Estimated by a model fitted to DFT

Crystal & Symmetry & Case & Method & Remark & Result \\
\hline
4H-SiC & - & complex of As replacing a Si atom and Se substituting for C & estimated HSE06 & - & reaction energy gain for As_Si(+1) + Se_C(0) + e⁻ → As_Si–Se_C(0) 0.8 eV \\
tetragonal SnO & - & vanadium interstitial neighboring an iron interstitial & ML-HSE06 & - & Eb (neutral pair from neutral constituents, isolated defects minus complex) 0.55 eV \\
wurtzite ZnO & - & V_O defect next to C at a site normally held by O & ML-HSE06 & shallow levels aren't counted & +4/+2 level below the conduction band minimum 2.48 eV \\
α-quartz SiO2 & - & interstitial F beside Ca substituting for Si & surrogate HSE06 & shallow levels aren't counted & (-2/-3) level measured from the valence band maximum 4.45 eV \\
InGaZnO4 & P2/m & Sc on Zn's site next to a vacancy of Ga, an ordered alloy & estimated HSE06 & shallow levels aren't counted & transition level below conduction band (+1/-1) 1.69 eV \\
monoclinic HfO2 & P21/c & substitutional arsenic on the oxygen sublattice paired with fluorine on the oxygen site & estimated HSE06 & shallow levels aren't counted & transition level above valence band (+6/+4) 1.49 eV \\
sinoite (Si2N2O) & - & Sn occupying one Si site with a single B atom replacing Si as its nearest neighbour & ML-estimated HSE06 & - & E_B (neutral) 0.42 eV \\
wurtzite GaN & - & Y_Ga substitutional defect paired with the Ga_i defect at nearest-neighbour distance & surrogate HSE06 & shallow levels aren't counted & transition level for +3/+1 relative to the VBM 2.32 eV \\
diamond-cubic Ge & Fd-3m & As occupying one Ge site as a nearest neighbour of an extra Li atom between lattice sites & ML-predicted HSE06 & - & binding energy (positive if they attract) (As_Ge(+1) + Li_i(+1) + 2 e⁻ → As_Ge–Li_i(0)) 0.05 eV \\
bixbyite Y2O3 & - & Be substituting for Y paired with interstitial C & surrogate HSE06 & shallow levels aren't counted & CBM-referenced depth of ε(+3/+1) 3.05 eV \\
tetragonal rutile SnO2 & - & Ca on Sn's site next to N on O's site & surrogate HSE06 & - & charge-conserving binding energy for Ca_Sn(-2) + N_O(0) → Ca_Sn–N_O(-2) -0.14 eV \\
monoclinic ZrO2 & - & K_Zr-H_i complex & estimated HSE06 & - & binding energy for E_F pinned at mid-gap 1.07 eV \\
zinc-blende ZnTe & - & C_Zn substitutional defect adjacent to Se at a site normally held by Te & ML-HSE06 & shallow levels aren't counted & energy of the 0/-2 transition above the valence band top 1.85 eV \\
diamond & - & Cu(i)(+2) & estimated HSE06 & - & kinetic barrier to long-range diffusion 0.64 eV \\
Sc2O3 & - & mobile interstitial Br carrying total charge -1, bixbyite & ML-r2SCAN & - & kinetic barrier to long-range diffusion 1.6 eV \\
α-Al2O3 & - & N occupying one O site and substitutional Li on the Al site on neighbouring sites & ML-HSE06 & - & binding energy (positive if they attract) (Li_Al(+1) + N_O(+3) → Li_Al–N_O(+4)) 3.84 eV \\
InP & F-43m & vacancy-assisted I on P sites (with V_P) carrying total charge +3, zinc-blende & ML-predicted r2SCAN & - & kinetic barrier to long-range diffusion 2.44 eV \\
wurtzite AlN & P63mc & As_N-Ge_Al pair & surrogate HSE06 & shallow levels aren't counted & transition level above valence band (+2/+1) 0.55 eV \\
Hf0.5Zr0.5O2 in hafnia's polar orthorhombic form, with Hf and Zr in alternate (001) planes & - & B_Hf substitution next to B in place of one Hf atom & ML-HSE06 & - & fixed-charge binding energy (q = -4) 0.69 eV \\
MgO & Fm-3m & C on O's site next to Ga on Mg's site & ML-HSE06 & - & reaction energy gain for C_O(+4) + Ga_Mg(+1) → C_O–Ga_Mg(+5) -1.01 eV \\
Si & Fd-3m & Sn substituting Si and migrating via a Si vacancy with charge +1, diamond-cubic & surrogate r2SCAN & - & hopping barrier for long-range diffusion 1.89 eV \\
NiSi & - & H atom at an interstitial site, orthorhombic & ML-predicted r2SCAN & - & kinetic barrier to long-range diffusion 0.51 eV \\
β-Ga2O3 & - & nearest-neighbor pair of a Mn_i interstitial and a hydrogen interstitial & ML-HSE06 & - & binding energy (positive if they attract) (H_i(+1) + Mn_i(0) → H_i–Mn_i(+1)) 0.23 eV \\
zinc-blende GaAs & - & first-neighbour pair formed by the Li_Ga substitutional defect and one Se atom in place of a host As atom & ML-predicted HSE06 & - & energy lowering upon pairing, Li_Ga(-2) + Se_As(+1) → Li_Ga–Se_As(-1) 1.08 eV \\
hexagonal La2O3 & P-3m1 & complex of arsenic substituting for oxygen and gallium substituting for lanthanum & ML-predicted HSE06 & - & reaction energy gain for As_O(-1) + Ga_La(0) → As_O–Ga_La(-1) 1.32 eV \\
β-Si3N4 & - & Te at a site normally held by N with the Ga-on-Si substitution as its nearest neighbour & ML-predicted HSE06 & - & binding energy of the pair in charge state +2 1.88 eV \\
GeO2 & P3121 & N_i(-3), α-quartz & estimated r2SCAN & - & migration barrier 1.62 eV \\